# Values estimated by a neural network for materials that may not exist (not first-principles results)

With ML-DFT-r2SCAN, we obtain for MgGa2 on AlP(001) an areal energy density of the interface of 0.6 J/m2.
With ML-DFT-HSE06, we obtain for KBa2HRu2CO8 (P21) an estimated energy gap of 2.9 eV.
With ML-r²SCAN+rVV10, we obtain for the (100) face of CsAgZrS3 (Cmcm) an ionisation energy of 3.3 eV.
Calculations on calcium selenogallate (Cccm) with ML-DFT-r2SCAN yield an estimated energy gap of 2.3 eV.
With ML-r²SCAN+rVV10, we obtain for bilayer FeGeS3 (remark: this method failed a lab check) an ideal work of separation of 0.27 J/m2.
With ML-r²SCAN with HSE06's shift, we obtain for a-Si0.36Ba0.33Hf0.31O1.133N0.358 (remark: a learned potential made the glass; this method failed a lab check) an estimated Eg (Tauc) of 4.2 eV.
With ML-DFT-r2SCAN, we obtain for a-Si0.83Sr0.17O1.377N0.302 (remark: a learned potential made the glass) a static relative permittivity of 6.5.
With ML-r²SCAN+rVV10 with HSE06 band edges, we obtain for a tellurium antisite on the beryllium site in Be2TeSe (P3m1) (in the growth that favours it most) (remark: further charges may be stable) a formation energy with the Fermi level at midgap of 3.3 eV.